Estimated by a model fitted to DFT

SnSe(111) (Cmcm) deposited on ZnTe(110) (F-43m) by ML-r²SCAN+rVV10 -> work of separation 0.37 J m⁻²